## La2ZnN2 [I4/mmm], (114) surface
ML-DFT (r2SCAN) results
adsorption energy of O by r2SCAN: -2.02 eV

## TaAlFe4Pt5Rh7 (0001) surface [P-3m1]
ML-RPBE results
adsorption energy of H by RPBE: -0.14 eV